{"compound": "Cu₆AgSnAsIr₂", "space_group": "P1̄", "method": "ML-DFT-r2SCAN", "formation energy per atom [eV per atom]": -0.01}
{"compound": "Ba₆Mg₃Al₂B₆S₂₁", "space_group": "C2/m", "method": "ML-DFT-r2SCAN", "formation energy per atom [eV per atom]": -1.45}
{"compound": "Rh₄ZrZnGa₂", "space_group": "I4̄2m", "method": "ML-DFT-r2SCAN", "formation energy per atom [eV per atom]": -0.81}
{"compound": "AlCu₂P₃O₉", "space_group": "C2/m", "method": "ML-r²SCAN+rVV10", "formation energy per atom [eV per atom]": -2.10}
{"compound": "HfCuGe", "space_group": "Pnma", "method": "ML-DFT-PBEsol", "formation energy per atom [eV per atom]": -0.57}
{"compound": "Y5SiS5", "space_group": "C2/m", "method": "ML-DFT-r2SCAN", "formation energy per atom [eV per atom]": -2.12}
{"compound": "Ti₂CoSi₂", "space_group": "P4/mbm", "method": "ML-DFT-r2SCAN", "formation energy per atom [eV per atom]": -0.74}
{"compound": "HfSc₄TiZn₅Ni₆", "space_group": "R3m", "method": "ML-DFT-r2SCAN", "formation energy per atom [eV per atom]": -0.41}